Surrogate-model predictions

rutile (TiO₂), pair made of Cl substituting for O and Si substituting for O; ML-estimated HSE06 (remark: shallow levels aren't counted); ε(+1/+3) − E_v: 2.47 eV
α-quartz GeO₂, pair made of a vacant Ge site and an O interstitial; ML-predicted HSE06 (remark: shallow levels aren't counted); ε(−2/−1) − E_v: 3.72 eV
monoclinic HfO2 (P21/c), Si on O's site next to interstitial N; surrogate HSE06 (remark: shallow levels aren't counted); ε(−5/−3) − E_v: 4.56 eV
ordered Hf₀.₅Zr₀.₅O₂ (Pc, no. 7), pair made of Be substituting for Zr and La substituting for Hf, modeled as an ordered alloy; ML-HSE06 (remark: shallow levels aren't counted); ε(−1/0) − E_v: 1.05 eV
baddeleyite (ZrO₂), pair made of P substituting for Zr and Si substituting for Zr; estimated HSE06 (remark: shallow levels aren't counted); ε(−1/+1) − E_v: 4.16 eV
alpha-Al₂O₃ (R-3c, no. 167), pair made of Te substituting for O and a vacant Al site; ML-HSE06 (remark: shallow levels aren't counted); ε(+2/+3) − E_v: 1.63 eV
beta-Si₃N₄, pair made of a Li interstitial defect and a Li interstitial defect; ML-predicted HSE06 (remark: shallow levels aren't counted); ε(0/+2) − E_v: 3.56 eV
beta-Ga2O3 (C2/m), C on O's site next to interstitial Fe; ML-predicted HSE06 (remark: shallow levels aren't counted); ε(−1/0) − E_v: 3.97 eV